Machine-learning estimates, not calculations

1. film of rhombohedral Ni3Se2(10-11) on cubic VN(100): ML-r2SCAN+rVV10 separation work 1.1 J/m2
2. Pnma K2SO4(001) on Pnma GeS(100): ML-r2SCAN+rVV10 separation work 0.2 J/m2
3. film of hexagonal Zr(0001) on orthorhombic LaFeO3(110): ML-r2SCAN+rVV10 (remark: this method failed a lab check: work of separation) separation work 3.2 J/m2
4. film of tetragonal TiAlN2(001) [rock salt (100)] on half-Heusler ZrCoBi(100): ML-r2SCAN+rVV10 (remark: this method failed a lab check: work of separation) separation work 2.3 J/m2
5. film of hexagonal Hf(10-10) on B2 ErMg(100): ML-r2SCAN+rVV10 separation work 2.6 J/m2
6. Pnma Pt3Ge2(001) on Pm-3m ScRh3(100): ML-r2SCAN+rVV10 separation work 3.6 J/m2
7. film of orthorhombic ScAlN2(100) [wurtzite (11-20)] on trigonal Se(10-10): ML-r2SCAN+rVV10 separation work 0.8 J/m2
8. film of cubic ScSe(100) on orthorhombic ZrPtGe(100): ML-r2SCAN+rVV10 separation work 2.1 J/m2
9. film of B1 KI(100) on tetragonal Sr3Ti2O7(001): ML-r2SCAN+rVV10 separation work 0.3 J/m2
10. Cmc21 Rb2Se3(110) on Pnma YF3(101): ML-r2SCAN+rVV10 separation work 0.5 J/m2
11. film of orthorhombic VB(010) on cubic BN(110): ML-r2SCAN+rVV10 (remark: this method failed a lab check: work of separation) separation work 2.5 J/m2
12. Pnnm CrB4(100) on Im-3m Li(110): ML-r2SCAN+rVV10 separation work 3.5 J/m2
13. film of orthorhombic FeAl6(100) on cubic CsH(100): ML-r2SCAN+rVV10 (remark: this method failed a lab check: work of separation) separation work 0.6 J/m2
14. film of orthorhombic Sb2S3(100) on cubic Mg2Ge(110): ML-r2SCAN+rVV10 separation work 0.8 J/m2
15. film of B2 TbMg(110) on L12 NbRh3(100): ML-r2SCAN+rVV10 separation work 4.1 J/m2
16. Pm-3m ScAl3(110) on R-3m LiRhO2(10-14): ML-r2SCAN+rVV10 (remark: this method failed a lab check: work of separation) separation work 3.4 J/m2